Approximate values: calculated results with some random noise added.

Density functional theory with approximate PBE0 puts the transition level above valence band (+1/0) for antisite nitrogen on the oxygen sublattice (N(O)) in N2OSi2 (Cmc21) at about 0.7 eV.
At the approximate r²SCAN with HSE06 band edges level, the electron barrier for a film of Hf5Sn3 on α-Ga2O3(0001) (remark: this method failed its lab check) is about 0.41 eV.
For a system consisting of the 4H-SiC/amorphous Sn0.8La0.2O1.9 interface (remark: a learned potential made the glass), the approximate r²SCAN with hybrid band edges hole barrier is 2.2 eV.
The binding energy (positive if they attract) (B_Si(-1) + P_Si(+1) → B_Si–P_Si(0)) that approximate HSE06 assigns to the boron-phosphorus pair (B(Si)–P(Si)) in 3C-CSi (F-43m) is 0.55 eV.
This section concerns an indium monovacancy (V(In)) in indium gallium zinc oxide (InGaZnO4) (P2/m, an ordered alloy), whose metastable transition level above valence band (-1/-2) in approximate PBE0 is about 1.6 eV.
For reference, the approximate HSE06 + SOC hole barrier from the first layer into the second for In0.5Al0.5As0.1875P0.8125/In0.1875Al0.8125P0.875Sb0.125 on GaAs(001) is about -0.15 eV.
In the approximate r2SCAN description of calcium interstitial migration in ordered crystalline GaInO4Zn (2+ charge state), the upper bound on the migration barrier (in all three dimensions) is 2.47 eV.
The approximate r2SCAN data give the upper bound on the migration barrier (within the (1 0 0) plane) for tantalum interstitial migration in θ-Al2O3 (5+ charge state) (remark: r2SCAN's barrier changed by +0.77 eV from the smaller supercell to the larger, so it may not be converged in the cell's size; In r2SCAN a form with the displaced host atom further from the guest, or the host further rearranged, lies up to 0.3 eV below the lowest compact form; The r2SCAN search in 240 sites also met a path whose top is at only about 2.1 eV) as 2.85 eV.
Our approximate r²SCAN (Ansatz, on a learned potential's structure, mesh ang: 32) estimate of the segregation energy per defect for a Σ19(331) grain boundary in Rh with substitutional P at the tight site is about -0.4 eV.
With approximate r²SCAN with HSE06 band edges, the electron barrier for Rh2Sn on ZnO(0001) (remark: this method failed its lab check) is about -0.60 eV.
Approximate r2SCAN puts the partition energy (inside Al0.5Ga0.5As less inside GaAs) for oxygen substituted for arsenic at the interface of Al0.5Ga0.5As grown on GaAs(001) (1.56×10¹⁴ per cm²) at -1.08 eV.
